# Surrogate-model predictions for known or invented materials (not calculations)

ML-r2SCAN run on LiRb(NO3)2 [C2/c] finished: hole mass = 13.6 m_e
ML-r²SCAN+U+rVV10 run on Al2YCl8 [Pca21] finished: hole mass = 19.0 m_e
ML-r2SCAN run on Mo5VSr6AgO24 [P1] finished: hole mass = 17.4 m_e
ML-r2SCAN run on TiHfLa2O7 [Ima2] finished: hole mass = 2.43 m_e
ML-r²SCAN+rVV10 run on sodium iodide [P21/m] finished: hole mass = 1.54 m_e
ML-r2SCAN run on Ta2InO5N [P21] finished: hole mass = 4.3 m_e
ML-r²SCAN+rVV10 run on C8H6N3NaO2 [C2/c] finished: hole mass = 8.6 m_e
ML-r2SCAN run on GaNdSrO4 [I4/mmm] finished: hole mass = 1.57 m_e